# Properties predicted by machine learning for real and hypothetical materials (not first-principles results)

With ML-r2SCAN+rVV10, we obtain for the (0001) surface of CuAu3P2 (R-3m) (from the bulk band edges) an IP of 5.3 eV.

Calculations on N$_2$RaZn$_2$ (P$\bar{3}$m1, No. 164) with ML-r2SCAN meta-GGA yield an ε$_{elec}$ from r2SCAN of 9.

Calculations on Gd replacing Zn in GaN$_4$PZn$_2$ (I$\bar{4}$, No. 82) with ML-HSE06 hybrid DFT (remark: further charges may be stable; 4f levels left out) yield a (0/-1) charge transition level above the VBM of 4.0 eV.

Calculations on bismuth niobate (Imm2, No. 44) with ML-r2SCAN meta-GGA yield a CBM effective mass of 1.4 m0.

With ML-r2SCAN+rVV10, we obtain for NdCd(110) [Pm$\bar{3}$m] with a PbTiO$_3$(210) [P4mm] overlayer, coincidence cell 2 (remark: this method failed a lab check) a W$_{sep}$ of 2.3 J m-2.

Calculations on Mn2Mg3Si4O14 (P-3m1) with ML-r2SCAN meta-GGA yield a ΔE$_f$ of -2.8 eV/atom.

With ML-r2SCAN+rVV10, we obtain for a film of Nb(110) on sinoite-structured Si$_2$N$_2$O(110) (remark: this method failed a lab check) a W$_{sep}$ of 2.5 J m-2.

With ML-r2SCAN and r2SCAN+rVV10, we obtain for AsIn$_3$Te$_6$ (P$\bar{1}$, No. 2) an ε$_{inf}$ of 13.

Calculations on aluminum silicon lanthanum oxynitride glass (Si/(Al+Si+La) = 0.35, La/(Al+Si+La) = 0.28, N/(N+O) = 0.29) with ML-r2SCAN meta-GGA (remark: a learned potential made the glass) yield a ΔE$_f$ of -2.7 eV/atom.

With ML-r2SCAN+rVV10, we obtain for C$_4$H$_4$ILiO$_5$ (P2$_1$/c, No. 14) a hole effective mass of 4 m0.

Calculations on paired Te-on-Se and Se-on-Te antisites in SeTe$_5$ (Cmcm, No. 63) (charge: 0) with ML-r2SCAN+rVV10 yield a swap energy ΔE$_{swap}$ for two nearby atoms of 0.0 eV.

With ML-r2SCAN meta-GGA, we obtain for AuBa$_4$Fe$_3$H$_{18}$Zn$_3$ (Iba2, No. 45) an ε$_{elec}$ from r2SCAN of 6.6.